Surrogate-model predictions

Within ML-predicted HSE06 hybrid DFT, the F–Sn complex (F_O–Sn_La) in hexagonal lanthana (P-3m1) (remark: shallow levels aren't counted) is found to have a transition level below conduction band (-2/-4) of 0.34 eV.

The Pd–Pt complex (Pd_Si–Pt_Si) in silicon was studied in ML-HSE06 hybrid DFT (remark: shallow levels aren't counted), where its transition level above valence band (+1/0) equals 0.27 eV.

Within ML-estimated HSE06 hybrid DFT, the Mo–Na complex (Mo_Hf–Na_i) in polar orthorhombic hafnia (Pca21) is found to have a binding energy (positive if they attract) (Mo_Hf(-4) + Na_i(+1) → Mo_Hf–Na_i(-3)) of 1.47 eV.

The Sn–Li complex (Sn_Zn–Li_i) in zinc oxide was studied in ML-estimated HSE06 hybrid DFT, where its binding energy (positive if they attract) (Sn_Zn(+1) + Li_i(+1) + e⁻ → Sn_Zn–Li_i(+1)) equals 0.06 eV.

Within ML-predicted HSE06 hybrid DFT, S migration by the interstitial mechanism in InP (F-43m) (zinc-blende, charge +1) is found to have a migration barrier of 1.17 eV.

The La–vacancy complex (La_Zn–Vac_Te) in zinc telluride was studied in estimated HSE06 hybrid DFT, where its binding energy (positive if they attract) (between neutral defects) equals 0.78 eV.

The As–S complex (As_Si–S_C) in 4H-silicon carbide was studied in estimated HSE06 hybrid DFT, where its binding energy (positive if they attract) (As_Si(+1) + S_C(0) → As_Si–S_C(+1)) equals 1.05 eV.

Within ML-predicted HSE06 hybrid DFT, the As–Fe complex (As_N–Fe_i) in aluminum nitride (remark: shallow levels aren't counted) is found to have a transition level above valence band (+2/+1) of 1.61 eV.